Q: What does ML-HSE06 + SOC give for the HgMgSe (Hg fraction 0.625)/Al$_{0.25}$Ga$_{0.75}$As$_{0.3125}$Sb$_{0.6875}$ interface, strained to GaSb (001) (remark: this method failed a lab check)?
A: The hole barrier from Hg$_{0.625}$Mg$_{0.375}$Se into Al$_{0.25}$Ga$_{0.75}$As$_{0.3125}$Sb$_{0.6875}$ is -1.01 eV.